Surrogate-model predictions

## zincite (zinc oxide), complex of an In-for-Zn substitution and a Sr-for-Zn substitution
estimated hybrid DFT (HSE06) results
pairing energy (positive means attraction) for (In_{Zn}–Sr_{Zn})^{•} from In_{Zn}^{•} + Sr_{Zn}^{×}: -0.03 eV

## diamond cubic silicon, complex of an interstitial F atom and an interstitial H atom
surrogate hybrid DFT (HSE06) results
pairing energy (positive means attraction) for Fermi level in the middle of the gap: 1.12 eV

## germania (GeO2) (space group P3_121), diffusion of interstitial Fe, α-quartz, q=0
ML-DFT (r2SCAN) results
migration barrier: 0.34 eV

## ordered Hf0.5Zr0.5O2 (space group Pc), complex of a F-for-O substitution and a Fe-for-Hf substitution, an ordered alloy
ML-estimated hybrid DFT (HSE06) results
pairing energy (positive means attraction) for (F_{O}–Fe_{Hf})′ from F_{O}^{•} + Fe_{Hf}′′: 0.65 eV

## wurtzite aluminum nitride (space group P6_3mc), complex of a P-for-N substitution and a Si-for-Al substitution
ML-hybrid DFT (HSE06) results
pairing energy (positive means attraction) for (P_{N}–Si_{Al})′ from P_{N}^{×} + Si_{Al}′: 1.04 eV

## magnesium oxide (MgO) (space group Fm-3m), complex of a P-for-Mg substitution and an interstitial N atom
surrogate hybrid DFT (HSE06) results
pairing energy (positive means attraction) for (P_{Mg}–N_{i})′′ from P_{Mg}′ + N_{i}′: 1.68 eV

## wurtzite gallium nitride (space group P6_3mc), complex of a Hf-for-Ga substitution and a Li-for-Ga substitution
ML-predicted hybrid DFT (HSE06) results
remark: shallow levels aren't counted
E(+/0) - E_VBM: 0.13 eV

## ZrO2 (space group P21/c), B migration by the vacancy mechanism, monoclinic, on Zr's site, paired with a vacancy of Zr, charge -5
surrogate DFT (r2SCAN) results
migration barrier: 2.01 eV

## carbon (C) (space group Fd-3m), Li–vacancy pair
surrogate hybrid DFT (HSE06) results
pairing energy (positive means attraction) for neutral pair from neutral constituents: 7.7 eV

## monoclinic HfO2 (space group P21/c), Nb on Hf's site next to Ta on Hf's site
ML-predicted hybrid DFT (HSE06) results
pairing energy (positive means attraction) for neutral pair from neutral constituents: 0.37 eV

## sapphire (aluminum oxide), complex of a Fe-for-Al substitution and a P-for-Al substitution
surrogate hybrid DFT (HSE06) results
pairing energy (positive means attraction) for (Fe_{Al}–P_{Al})^{••} from Fe_{Al}^{×} + P_{Al}^{••}: 0.15 eV

## 2H-tungsten diselenide (space group P6_3/mmc), complex of a B-for-W substitution and an interstitial F atom
surrogate hybrid DFT (HSE06) results
pairing energy (positive means attraction) for (B_{W}–F_{i})′ from B_{W}^{×} + F_{i}′: 0.37 eV

## zinc selenide (ZnSe) (space group F-43m), vacancy-assisted diffusion of substitutional As on Se sites, zinc-blende, q=+3
estimated hybrid DFT (HSE06) results
migration barrier: 1.52 eV

## β-silicon nitride, complex of antisite Si on the N sublattice and a Sn-for-Si substitution
estimated hybrid DFT (HSE06) results
pairing energy (positive means attraction) for (Si_{N}–Sn_{Si})′ from Si_{N}′ + Sn_{Si}^{×}: 1.93 eV

## 4H-SiC (space group P63mc), Ga on C's site next to interstitial Li
ML-hybrid DFT (HSE06) results
remark: shallow levels aren't counted
E(+/0) - E_VBM: 0.75 eV

## zinc telluride (ZnTe) (space group F-43m), vacancy-assisted diffusion of substitutional Ga on Te sites, zinc-blende, q=+2
ML-predicted DFT (r2SCAN) results
migration barrier: 1.54 eV

## alpha-quartz silica (space group P3_221), complex of a vacant Si site and an interstitial N atom
ML-predicted hybrid DFT (HSE06) results
pairing energy (positive means attraction) for Fermi level at the conduction band minimum: -1.51 eV

## h-BN (space group P63/mmc), I on N's site next to Si on B's site
ML-predicted hybrid DFT (HSE06) results
pairing energy (positive means attraction) for Fermi level at the valence band maximum: -1.6 eV

## β-Ga2O3 (space group C2/m), Cl on O's site next to Mn on Ga's site
ML-predicted hybrid DFT (HSE06) results
pairing energy (positive means attraction) for (Cl_{O}–Mn_{Ga})^{×} from Cl_{O}^{•} + Mn_{Ga}′: 0.62 eV

## HfSiO4 (space group I41/amd), Ga migration by the interstitial mechanism, zircon-type, charge -1
ML-predicted DFT (r2SCAN) results
migration barrier: 0.51 eV

## boron arsenide (BAs) (space group F-43m), diffusion of interstitial Si, zinc-blende, q=+1
surrogate DFT (r2SCAN) results
migration barrier: 1.53 eV

## cadmium telluride (CdTe) (space group F-43m), diffusion of interstitial Cr, zinc-blende, q=+3
ML-predicted DFT (r2SCAN) results
migration barrier: 0.98 eV

## cubic calcium fluoride, complex of a vacant Ca site and an interstitial K atom
estimated hybrid DFT (HSE06) results
pairing energy (positive means attraction) for Fermi level in the middle of the gap: 2.11 eV

## wurtzite BeO (space group P63mc), C on Be's site next to In on Be's site
ML-estimated hybrid DFT (HSE06) results
remark: shallow levels aren't counted
E(3+/+) - E_VBM: 4.18 eV